1. non-crystalline SiYBaOx (Si:Y:Ba = 58:26:16): ML-r2SCAN+rVV10 (remark: a learned potential made the glass) material density 3.75 g cm⁻³
2. non-crystalline Si-P-O-N (cation ratio Si:P = 92:8, N/(N+O) = 0.17): ML-r2SCAN+rVV10 (remark: a learned potential made the glass) material density 2.38 g cm⁻³
3. a-Ni–Nb–B (68 at.% Ni, 17 at.% Nb and 15 at.% B): ML-DFT-r2SCAN (remark: a learned potential made the glass) material density 8.62 g cm⁻³
4. non-crystalline Sn–Si–Te–Se (28 at.% Sn, 24 at.% Si, 30 at.% Te and 18 at.% Se): ML-r2SCAN+rVV10 (remark: a learned potential made the glass) material density 4.87 g cm⁻³
5. amorphous Si13Se66S21: ML-r2SCAN+rVV10 (remark: a learned potential made the glass) material density 3.43 g cm⁻³
6. amorphous Al41Si34B25 oxide: ML-r2SCAN+rVV10 (remark: a learned potential made the glass) material density 2.40 g cm⁻³
7. non-crystalline Hf-Si-Zn-O-N (cation ratio Hf:Si:Zn = 47:29:24, N/(N+O) = 0.48): ML-r2SCAN+rVV10 (remark: a learned potential made the glass) material density 7.19 g cm⁻³
8. non-crystalline Ti–Te–Se (15 at.% Ti, 8 at.% Te and 77 at.% Se): ML-r2SCAN+rVV10 (remark: a learned potential made the glass) material density 4.41 g cm⁻³
9. non-crystalline Mo–Zr–Bi–N (45 at.% Mo, 42 at.% Zr, 3 at.% Bi and 10 at.% N): ML-DFT-r2SCAN (remark: a learned potential made the glass) material density 8.06 g cm⁻³
10. non-crystalline Ti–Ge–Se (24 at.% Ti, 1 at.% Ge and 75 at.% Se): ML-r2SCAN+rVV10 (remark: a learned potential made the glass) material density 4.30 g cm⁻³
11. non-crystalline SnGaNbOx (Sn:Ga:Nb = 54:32:14): ML-r2SCAN+rVV10 (remark: a learned potential made the glass) material density 5.96 g cm⁻³
12. non-crystalline Si–Se (51 at.% Si and 49 at.% Se): ML-r2SCAN+rVV10 (remark: a learned potential made the glass) material density 3.21 g cm⁻³